Rough figures, taken from calculations and perturbed at random

* wurtzite GaN, B_Ga-V_N pair: approximate HSE06 (+3/+1) level measured from the valence band maximum 0.5 eV
* hafnon, HfSiO4, nearest-neighbor pair of Y in place of one Hf atom and a Si_Hf substitution: approximate HSE06 transition level above valence band (-1/-2) 4.51 eV
* polar orthorhombic HfO2, complex of aluminum in place of one hafnium atom and an oxygen vacancy: approximate HSE06 binding energy for all-neutral constituents 3.71 eV
* diamond cubic Si in Fd-3m, 1NN complex of an extra C atom between lattice sites with Zn on the Si sublattice: approximate HSE06 (remark: Zn_Si–C_i(0) can rearrange into a lower defect; Zn_Si–C_i(0) has rearranged away from the named sites; the host may rearrange around Zn_Si–C_i(0); Zn_Si–C_i can rearrange into a lower defect) binding energy (positive if they attract) (Zn_Si(-1) + C_i(+1) → Zn_Si–C_i(0)) 1.55 eV
* alpha-Al2O3, complex of N at an O site and a H_i interstitial: approximate HSE06 fixed-charge binding energy (q = -2) -0.42 eV
* wurtzite AlN, nearest-neighbor pair of substitutional Zr on the Al sublattice and a Zr atom occupying an Al site: approximate HSE06 Fermi-level-dependent binding energy at the valence band's top -0.52 eV
* Hf0.5Zr0.5O2 in hafnia's polar orthorhombic form, with Hf and Zr in alternate (001) planes, Al replacing a Hf atom next to a Sc atom occupying a Hf site: approximate HSE06 equilibrium binding energy at the conduction band's bottom -0.07 eV
* β-Ga2O3, Be_Ga-C_O pair: approximate HSE06 binding energy with pair and constituents neutral 2.04 eV
* MgO in Fm-3m, +2 state of interstitial Zr atoms, rock-salt, unpaired electrons: 2: approximate r2SCAN (remark: In r2SCAN a form with the displaced host atom further from the guest, or the host further rearranged, lies up to 0.6 eV below the lowest compact form; If the spin changes on the way, to 0 unpaired electrons, the barrier in r2SCAN could be as low as 0.55 eV; If the spin changes on the way, to 0 unpaired electrons, the barrier in HSE06 could be as low as 0.45 eV) hopping barrier for long-range diffusion (in all three dimensions) 0.74 eV
* orthorhombic Si2N2O, Al atom occupying a Si site next to an Al atom occupying a Si site: approximate HSE06 neutral complex dissociation energy 0.52 eV
* GaAs in F-43m, interstitial Sn diffusion, zinc-blende, charge 0: approximate r2SCAN (remark: The lowest form's or the saddle's largest moves, in the smaller cell and then in HSE06, add up to over 0.8 Å, so HSE06's value is less sure) migration barrier (in all three dimensions) 0.85 eV
* α-quartz SiO2, B_Si substitutional defect paired with one B atom in place of a host Si atom at nearest-neighbour distance: approximate HSE06 (remark: the host may rearrange around B_Si–B_Si(0)) fixed-charge binding energy (q = 0) 2.26 eV
* β-Si3N4, Si substituting for N and a vacancy on the N sublattice on neighbouring sites: approximate HSE06 +1/0 thermodynamic level below the CBM 3.97 eV
* baddeleyite (ZrO2), nearest-neighbor pair of Y at a Zr site and Ta replacing a Zr atom: approximate HSE06 binding energy with pair and constituents neutral 4.23 eV
* hexagonal BN, O_N-Si_B complex: approximate HSE06 equilibrium binding energy at the valence band's top -0.33 eV
* 4H-SiC in P63mc, Al on the Si sublattice adjacent to substitutional Mg on the Si site: approximate HSE06 binding energy (positive if they attract) (Al_Si(-1) + Mg_Si(-2) → Al_Si–Mg_Si(-3)) -0.87 eV
* SnO2 in P42/mnm, interstitial Ca diffusion, rutile, charge +2: approximate r2SCAN rate-limiting migration barrier (along [0 0 1]) 0.29 eV
* InP in F-43m, Ge_In-V_In pair in charge state -2, zinc-blende: approximate r2SCAN energy barrier for diffusion (excluding formation) (in all three dimensions) 2.59 eV
* InGaZnO4 in P2/m, nearest-neighbor pair of a H_i interstitial and a N atom occupying an O site, an ordered alloy: approximate HSE06 energy lowering upon pairing, N_O(-1) + H_i(+1) → N_O–H_i(0) 1.53 eV
* GeO2 in P3121, diffusing Si interstitials with charge +4, α-quartz: approximate r2SCAN (remark: The lowest form's or the saddle's largest moves, in the smaller cell and then in HSE06, add up to over 0.8 Å, so HSE06's value is less sure) long-range migration barrier (along [0 0 1]) 1.05 eV
* 2H-MoS2 in P63/mmc, Re on the Mo sublattice as a nearest neighbour of the Se_S substitutional defect: approximate HSE06 (remark: the donor level of Re_Mo is probably too deep) fixed-charge binding energy (q = 0) 0.18 eV
* WS2 in P63/mmc, K migration by the interstitial mechanism, bulk 2H, charge +1: approximate HSE06 (remark: r2SCAN's barrier changed by -0.36 eV from the smaller supercell to the larger, so it may not be converged in the cell's size) hopping barrier for long-range diffusion (within the (0 0 1) plane) 1.73 eV
* germanium, P substituting for Ge adjacent to one As atom in place of a host Ge atom: approximate HSE06 complex binding energy with E_F at the conduction band's bottom 0.47 eV
* bixbyite In2O3, B interstitial in the +3 charge state: approximate r2SCAN migration enthalpy (in all three dimensions) 2.31 eV